A fitted model's guesses for materials that may not exist (not calculations)

| Crystal | Method | Remark | Result |
|---|---|---|---|
| SiSe glass (atomic ratio Si:Se = 22:78) | ML-DFT-HSE06 | a learned potential made the glass | estimated gap without tail states 2.6 eV |
| amorphous Ge62Rh38 oxynitride with 5% N | ML-DFT-r2SCAN | a learned potential made the glass | estimated E<sub>gap</sub> (incl. tail states) 2.7 eV |
| Al–O–N glass (42.6 at.% Al, 44.2 at.% O and 13.2 at.% N) | ML-DFT-r2SCAN | a learned potential made the glass | estimated E<sub>gap</sub> (incl. tail states) 3.1 eV |
| glassy Si15Sb7Te78 | ML-DFT-HSE06 | a learned potential made the glass | estimated gap without tail states 1.4 eV |
| GaGeSb glass (atomic ratio Ga:Ge:Sb = 21:67:12) | ML-DFT-HSE06 | a learned potential made the glass | estimated gap without tail states 1.6 eV |
| Si–La–O glass (21.7 at.% Si, 13.9 at.% La and 64.3 at.% O) | ML-DFT-HSE06 | a learned potential made the glass | estimated E<sub>gap</sub> (incl. tail states) 5.8 eV |
| amorphous S82Sc18 oxynitride with 38% N | ML-DFT-HSE06 | a learned potential made the glass | estimated E<sub>gap</sub> (incl. tail states) 3.9 eV |
| La–Si–O–N glass (28.8 at.% La, 10.7 at.% Si, 52.7 at.% O and 7.9 at.% N) | ML-DFT-HSE06 | a learned potential made the glass | estimated E<sub>gap</sub> (incl. tail states) 4.3 eV |
| Si–Ta–Y–O glass (26.5 at.% Si, 4 at.% Ta, 2.6 at.% Y and 66.9 at.% O) | ML-DFT-HSE06 | a learned potential made the glass | estimated E<sub>gap</sub> (incl. tail states) 5.5 eV |
| amorphous Si81Al15Sc4 oxynitride with 38% N | ML-DFT-r2SCAN | a learned potential made the glass | estimated E<sub>gap</sub> (incl. tail states) 3.2 eV |
| SiAsSbTeSe glass (atomic ratio Si:As:Sb:Te:Se = 10:22:11:44:13) | ML-r²SCAN+D3 | a learned potential made the glass | estimated gap without tail states 1.2 eV |
| Ge–Al–Ti–O glass (25.2 at.% Ge, 7.3 at.% Al, 2.1 at.% Ti and 65.5 at.% O) | ML-DFT-r2SCAN | a learned potential made the glass | estimated E<sub>gap</sub> (incl. tail states) 3.6 eV |
| GeAsS glass (atomic ratio Ge:As:S = 25:35:40) | ML-r²SCAN+D3 | a learned potential made the glass | estimated gap without tail states 1.6 eV |
| Al–Si–Y–O–N glass (24.5 at.% Al, 13.4 at.% Si, 1.6 at.% Y, 49.6 at.% O and 10.9 at.% N) | ML-DFT-r2SCAN | a learned potential made the glass | estimated E<sub>gap</sub> (incl. tail states) 3.6 eV |
| GaSiTeS glass (atomic ratio Ga:Si:Te:S = 11:15:64:10) | ML-DFT-HSE06 | a learned potential made the glass | estimated gap without tail states 1.5 eV |
| amorphous Si50Mg39Y11 oxynitride with 5% N | ML-DFT-r2SCAN | a learned potential made the glass | estimated E<sub>gap</sub> (incl. tail states) 4.0 eV |
| GaGeSe glass (atomic ratio Ga:Ge:Se = 4:10:86) | ML-r²SCAN+D3 | a learned potential made the glass | estimated gap without tail states 1.6 eV |
| Al–La–Si–O glass (29.2 at.% Al, 7.9 at.% La, 2.4 at.% Si and 60.5 at.% O) | ML-DFT-r2SCAN | a learned potential made the glass | estimated E<sub>gap</sub> (incl. tail states) 4.2 eV |
| amorphous Si61Al32Mg5La2 oxide | ML-DFT-HSE06 | a learned potential made the glass | estimated E<sub>gap</sub> (incl. tail states) 5.7 eV |
| Te–Sr–O glass (31 at.% Te, 3.4 at.% Sr and 65.5 at.% O) | ML-DFT-r2SCAN | a learned potential made the glass | estimated E<sub>gap</sub> (incl. tail states) 2.3 eV |
| GeAsSe glass (atomic ratio Ge:As:Se = 27:5:68) | ML-DFT-HSE06 | a learned potential made the glass | estimated gap without tail states 2.3 eV |
| La–Si–Ti–O glass (15.8 at.% La, 12.9 at.% Si, 7.2 at.% Ti and 64 at.% O) | ML-DFT-HSE06 | a learned potential made the glass | estimated E<sub>gap</sub> (incl. tail states) 4.9 eV |
| GeSbTeSe glass (atomic ratio Ge:Sb:Te:Se = 9:6:5:80) | ML-DFT-HSE06 | a learned potential made the glass | estimated gap without tail states 2.0 eV |
| amorphous Ti62Si38 oxynitride with 27% N | ML-DFT-r2SCAN | a learned potential made the glass | estimated E<sub>gap</sub> (incl. tail states) 2.0 eV |
| AsSbS glass (atomic ratio As:Sb:S = 4:24:72) | ML-DFT-HSE06 | a learned potential made the glass | estimated gap without tail states 2.0 eV |
| amorphous Si50Ta46Y4 oxynitride with 40% N | ML-DFT-r2SCAN | a learned potential made the glass | estimated E<sub>gap</sub> (incl. tail states) 2.4 eV |
| SiTeS glass (atomic ratio Si:Te:S = 19:63:18) | ML-r²SCAN+D3 | a learned potential made the glass | estimated gap without tail states 1.2 eV |
| SbTe glass (atomic ratio Sb:Te = 49:51) | ML-DFT-HSE06 | a learned potential made the glass | estimated gap without tail states 1.2 eV |
| GeSiTeSe glass (atomic ratio Ge:Si:Te:Se = 48:10:16:26) | ML-DFT-HSE06 | a learned potential made the glass | estimated gap without tail states 1.5 eV |
| Si–Sc–Y–Ti–O glass (20.8 at.% Si, 8.1 at.% Sc, 3.2 at.% Y, 3.2 at.% Ti and 64.8 at.% O) | ML-DFT-HSE06 | a learned potential made the glass | estimated E<sub>gap</sub> (incl. tail states) 4.9 eV |
| Si–La–Sr–O glass (19.2 at.% Si, 10.6 at.% La, 7.9 at.% Sr and 62.3 at.% O) | ML-DFT-r2SCAN | a learned potential made the glass | estimated E<sub>gap</sub> (incl. tail states) 4.5 eV |
| GeSiSe glass (atomic ratio Ge:Si:Se = 10:21:69) | ML-DFT-HSE06 | a learned potential made the glass | estimated gap without tail states 2.6 eV |